Caption: ScPd2 (Fd-3m, cubic) unit cell. ML-estimated formation enthalpy: -0.82 eV/atom.

Chapter 3 focuses on CoGa0.8Ge0.2, with an ML-estimated κ_L of 7.0 W/m·K.

The room-temperature ML-estimated melting point for Mn2Si is approximately 1800 K.

-- ML-estimated temperature of fusion of SnCN2 is 671 K

Meanwhile, the ML-estimated mean atomic volume of Cs3AsO3 (P213, cubic) is 25.5 Å³.

Caption: AgCu2Ta0.9Pt0.1S4 unit cell. ML-estimated band-gap energy: 2.28 eV.

Nominal ML-estimated band-gap energy of EuHoAgSe3: 1.71 eV

Regarding Li3Sn2, its ML-estimated formation enthalpy is -0.32 eV per atom.